Task: estimate the ML-r2SCAN+rVV10 result for trigonal SrMg2As2(0001) covered by hexagonal Pt2Ge(11-21) (remark: this method failed a lab check).
Answer: work of separation 1.62 J/m²

Q: What does ML-r2SCAN+rVV10 give for ZnPbF4 (#15) (remark: without LO-TO splitting)?
A: The highest zone-center phonon is 456 cm-1.